Values estimated by a neural network for materials that may not exist

Crystal & Symmetry & Case & Functional & Remark & (0/-) thermodynamic transition level above the valence band edge [eV] \\
\hline
Tl$_{2}$SnS$_{3}$ & No. 62 & bismuth on the thallium site (Bi$_{Tl}$) & ML-r2SCAN+rVV10 with HSE06 band edges & further charges may be stable & 1.48 \\
Mg2Al3VS8 & R-3m & Mg vacancy & ML-DD-RSH-CAM & further charges may be stable & 1.36 \\
Cu$_{3}$PSe$_{4}$ & No. 121 & nitrogen on the selenium site (N$_{Se}$) & ML-r2SCAN with HSE06 band edges & further charges may be stable & 0.01 \\
K$_{2}$SrP$_{4}$O$_{12}$ & No. 82 & potassium on the strontium site (K$_{Sr}$) & ML-DFT-HSE06 & further charges may be stable & 0.77 \\
BaInBiBr$_{6}$ & No. 156 & barium on the indium site (Ba$_{In}$) & ML-r2SCAN with HSE06 band edges & further charges may be stable & 2.36 \\
Dy2O3 & P3m1 & O vacancy & ML-DD-RSH-CAM & further charges may be stable; 4f levels left out & 5.91 \\
brownmillerite Sr$_{2}$ScGaO$_{5}$ & - & copper on the scandium site (Cu$_{Sc}$) & ML-r2SCAN with HSE06 band edges & further charges may be stable & 2.04 \\
GeYCuTe$_{3}$ & No. 63 & fluorine on the tellurium site (F$_{Te}$) & ML-DD-RSH-CAM & further charges may be stable & 0.67 \\
BaMgTe$_{2}$O$_{7}$ & No. 40 & nitrogen on the oxygen site (N$_{O}$) & ML-DFT-HSE06 & further charges may be stable & 2.12 \\
Ca$_{3}$La$_{2}$Si$_{3}$O$_{12}$ & No. 230 & lanthanum on the silicon site (La$_{Si}$) & ML-DD-RSH-CAM & further charges may be stable & 2.67 \\
W$_{2}$MoSe$_{6}$ & No. 187 & selenium on the molybdenum site (Se$_{Mo}$) & ML-r2SCAN+rVV10 with HSE06 band edges & further charges may be stable & 0.79 \\
dolomite-type MgSn(BO$_{3}$)$_{2}$ & - & titanium on the tin site (Ti$_{Sn}$) & ML-DFT-HSE06 & further charges may be stable & 4.49 \\
Ag2BeSnSe4 & I-42m & Sb on Sn's site & ML-r2SCAN+rVV10 with HSE06 band edges & further charges may be stable & 0.68 \\
CuGa2AsTe2 & I-4m2 & Mg on Ga's site & ML-r2SCAN+rVV10 with HSE06 band edges & further charges may be stable & 0.03 \\
AgCuCdCS4 & I-4 & N on S's site & ML-r2SCAN with HSE06 band edges & further charges may be stable & 0.61 \\
Si3P4 & P-43m & Al on Si's site & ML-r2SCAN with HSE06 band edges & further charges may be stable & 0.11 \\
SmAgUO5 & R3m & Mg on Sm's site & ML-r2SCAN with HSE06 band edges & further charges may be stable; 4f levels left out & 0.79 \\
Ge & P63/mmc & N on Ge's site & ML-r2SCAN with HSE06 band edges & further charges may be stable & 0.13 \\
KAgO & No. 139 & interstitial oxygen (O$_{i}$) & ML-r2SCAN+rVV10 with HSE06 band edges & further charges may be stable & 1.65 \\
Pb$_{2}$O$_{3}$ & No. 148 & nitrogen on the oxygen site (N$_{O}$) & ML-r2SCAN+rVV10 with HSE06 band edges & further charges may be stable & 0.96 \\
ZnSe & R-3m & Zn vacancy & ML-r2SCAN+rVV10 with HSE06 band edges & further charges may be stable & 0.50 \\
Be$_{2}$(NO$_{3}$)$_{3}$F & No. 5 & carbon on the oxygen site (C$_{O}$) & ML-DFT-HSE06 & further charges may be stable & 4.15 \\
BiSnSbO$_{6}$ & No. 163 & tungsten on the antimony site (W$_{Sb}$) & ML-DFT-HSE06 & further charges may be stable & 3.28 \\
SrCaP$_{2}$ & No. 189 & selenium on the phosphorus site (Se$_{P}$) & ML-DFT-HSE06 & further charges may be stable & 0.41 \\